{"compound": "boron-phosphorus-hydrogen glass (33 at.% B, 11 at.% P and 56 at.% H)", "method": "ML-DFT-r2SCAN", "remark": "a learned potential made the glass", "energy of formation [eV per atom]": -0.41}
{"compound": "YHf7Bi9(10-10) surface", "space_group": "P63/mmc, no. 194", "method": "ML-DFT-r2SCAN", "ΔE_ads(H2O) at the r²SCAN level [eV]": -1.15}